Predictions of a model fitted to DFT for known or invented materials (not first-principles results):

Within ML-r2SCAN, BaAl<sub>2</sub>Ti<sub>2</sub>O<sub>8</sub> (barium aluminum titanium oxide) (P-3, #147) (T = 300 K) is found to have an isotopically pure κ<sub>ph</sub> of 3.6 W/m-K. Within ML-r2SCAN+rVV10, MgSc2S4 (Fd-3m) (temperature: 300) is found to have a r2SCAN-BTE orientationally averaged lattice thermal conductivity at 300 K in the isotopically pure limit of 10.7 W/m-K. Within ML-r2SCAN, SnOS (P2<sub>1</sub>3, #198) (temperature: 300) is found to have a r2SCAN-BTE orientationally averaged lattice thermal conductivity at 300 K in the isotopically pure limit of 4.5 W/m-K. Within ML-r2SCAN, SnCdAg<sub>2</sub>Se<sub>3</sub>S (Cm, #8) (T = 300 K) is found to have an isotopically pure κ<sub>ph</sub> of 0.56 W/m-K. Ca<sub>3</sub>Ba<sub>2</sub>Cs<sub>2</sub>H<sub>8</sub>S<sub>2</sub> (I4/mmm, #139) was studied in ML-r2SCAN+rVV10, where its r2SCAN-BTE orientationally averaged lattice thermal conductivity at 300 K in the isotopically pure limit equals 2.82 W/m-K. Within ML-r2SCAN+rVV10, CsNaLiBr3 (Cmcm) (temperature: 300) is found to have a r2SCAN-BTE orientationally averaged lattice thermal conductivity at 300 K in the isotopically pure limit of 0.65 W/m-K. Na2WO4 (Pbcn) (at 300 K) was studied in ML-r2SCAN, where its isotopically pure κ<sub>ph</sub> equals 1.42 W/m-K. Ga<sub>3</sub>Na<sub>4</sub>Si<sub>3</sub>O<sub>12</sub>Br sodalite (T = 300 K) was studied in ML-r2SCAN, where its isotopically pure κ<sub>ph</sub> equals 3.3 W/m-K. Sr<sub>4</sub>SbNTe (Cmcm, #63) (T = 300 K) was studied in ML-r2SCAN+rVV10, where its isotopically pure κ<sub>ph</sub> equals 2.03 W/m-K. Within ML-r2SCAN, GaAlSb2 (P-4m2) (temperature: 300) is found to have a r2SCAN-BTE orientationally averaged lattice thermal conductivity at 300 K in the isotopically pure limit of 44 W/m-K. Cd<sub>2</sub>ZnCaC<sub>4</sub>O<sub>12</sub> (P2<sub>1</sub>/c, #14) (T = 300 K) was studied in ML-r2SCAN+U, where its isotopically pure κ<sub>ph</sub> equals 2.15 W/m-K. Within ML-r2SCAN+rVV10, AuRe<sub>3</sub>Se<sub>4</sub> (gold rhenium selenide) (P-1, #2) (T = 300 K) is found to have an isotopically pure κ<sub>ph</sub> of 2.34 W/m-K. Within ML-r2SCAN, ordered BaBi<sub>3</sub>TeI<sub>0.5</sub>Br<sub>0.5</sub>O<sub>4</sub> (P-1, #2) (T = 300 K) is found to have an isotopically pure κ<sub>ph</sub> of 0.99 W/m-K. Within ML-r2SCAN, Mo<sub>9</sub>Ca<sub>8</sub>C<sub>2</sub>O<sub>30</sub> (P6<sub>3</sub>mc, #186) (temperature: 300) is found to have a r2SCAN-BTE orientationally averaged lattice thermal conductivity at 300 K in the isotopically pure limit of 1.65 W/m-K. Within ML-r2SCAN, Dy<sub>2</sub>Se<sub>3</sub> (dysprosium selenide) (Pmma, #51) (T = 300 K) is found to have an isotopically pure κ<sub>ph</sub> of 2.34 W/m-K. YAs<sub>2</sub>InO<sub>6</sub> (Cmcm, #63) (T = 300 K) was studied in ML-r2SCAN, where its isotopically pure κ<sub>ph</sub> equals 5.0 W/m-K. CaGa<sub>2</sub>Te<sub>4</sub> (calcium gallium telluride) (I-4, #82) was studied in ML-r2SCAN, where its r2SCAN-BTE orientationally averaged lattice thermal conductivity at 300 K in the isotopically pure limit equals 0.65 W/m-K. LaAuS2 (Pbcm) (at 300 K) was studied in ML-r2SCAN+rVV10, where its isotopically pure κ<sub>ph</sub> equals 1.70 W/m-K. Zn<sub>3</sub>Li<sub>4</sub>GeP<sub>2</sub>O<sub>11</sub> (Cc, #9) (T = 300 K) was studied in ML-r2SCAN, where its isotopically pure κ<sub>ph</sub> equals 3.3 W/m-K. RhSnZnV<sub>5</sub>S<sub>12</sub> (Imma, #74) (T = 300 K) was studied in ML-r2SCAN, where its isotopically pure κ<sub>ph</sub> equals 6.9 W/m-K. As2S3 (Pmn21) (at 300 K) was studied in ML-r2SCAN+rVV10, where its isotopically pure κ<sub>ph</sub> equals 2.22 W/m-K. Within ML-r2SCAN+rVV10, Ge<sub>3</sub>As<sub>2</sub>Se<sub>3</sub> (P1, #1) is found to have a r2SCAN-BTE orientationally averaged lattice thermal conductivity at 300 K in the isotopically pure limit of 4.7 W/m-K. Within ML-r2SCAN+rVV10, Cd2TeSe (P3m1) is found to have a r2SCAN-BTE orientationally averaged lattice thermal conductivity at 300 K in the isotopically pure limit of 3.6 W/m-K. Within ML-r2SCAN, Sr2Cu7F18 (P-1) is found to have a r2SCAN-BTE orientationally averaged lattice thermal conductivity at 300 K in the isotopically pure limit of 1.29 W/m-K.